ML-r2SCAN with HSE06 band edges gives the Li_Mg defect in chalcopyrite MgGeAs₂ (remark: further charges may be stable) a transition level above valence band (0/-1) of 0.02 eV. ML-HSE06 hybrid DFT gives the Fᵢ defect in tetragonal CsAtF (I4/mmm) (remark: further charges may be stable) a transition level above valence band (0/-1) of 0.77 eV. ML-HSE06 hybrid DFT gives N on O's site in ZnInGaO4 (Cmcm) (remark: further charges may be stable) a transition level above valence band (0/-1) of 1.14 eV. ML-r2SCAN with HSE06 band edges gives the N_O defect in tetragonal La₂Pd₂O₅ (P4₂/m) (remark: further charges may be stable) a transition level above valence band (0/-1) of 1.61 eV. ML-r2SCAN with HSE06 band edges gives the Li_Ca defect in trigonal CaCu₂S₂ (P3̄m1) (remark: further charges may be stable) a transition level above valence band (0/-1) of 0.03 eV. ML-r2SCAN+rVV10 with HSE06 band edges predicts that Li on Be's site in BeSnSbP (Cc) (remark: further charges may be stable) has a transition level above valence band (0/-1) of 0.02 eV. ML-DD-RSH-CAM predicts that the Pd_Ta defect in monoclinic GdTaO₄ (C2/c) (remark: further charges may be stable) has a transition level above valence band (0/-1) of 2.21 eV. ML-r2SCAN+rVV10 with HSE06 band edges predicts that the N_S defect in trigonal Sr₂Mg₃S₅ (P3) (remark: further charges may be stable) has a transition level above valence band (0/-1) of 1.11 eV. ML-r2SCAN+rVV10 with HSE06 band edges predicts that the V_S defect in monoclinic Cd₂Ga₂Si₃Se₆S₅ (P2) (remark: further charges may be stable) has a transition level above valence band (0/-1) of 2.37 eV. ML-DD-RSH-CAM predicts that the Be_In defect in tetragonal ordered In₀.₅Al₀.₅P (I4̄2d) (remark: further charges may be stable) has a transition level above valence band (0/-1) of 0.07 eV. ML-DD-RSH-CAM predicts that the N_O defect in orthorhombic NbAsO₄ (Pnna) (remark: further charges may be stable) has a transition level above valence band (0/-1) of 1.98 eV. ML-r2SCAN+rVV10 with HSE06 band edges gives N on S's site in Li6SeS3 (R-3) (remark: further charges may be stable) a transition level above valence band (0/-1) of 1.68 eV. ML-HSE06 hybrid DFT predicts that the Al_Si defect in hexagonal Si (P6₃/mmc) (remark: further charges may be stable) has a transition level above valence band (0/-1) of 0.04 eV. ML-DD-RSH-CAM predicts that the V_Sb defect in orthorhombic Zn₂GaSbN₄ (Pmn2₁) (remark: further charges may be stable) has a transition level above valence band (0/-1) of 2.19 eV. ML-HSE06 hybrid DFT predicts that the Hᵢ defect in rhombohedral CuScO₂ (R3̄m) (remark: further charges may be stable) has a transition level above valence band (0/-1) of 2.08 eV. ML-HSE06 hybrid DFT predicts that the V_Pt defect in tetragonal PtS (P4₂/m) (remark: further charges may be stable) has a transition level above valence band (0/-1) of 0.31 eV.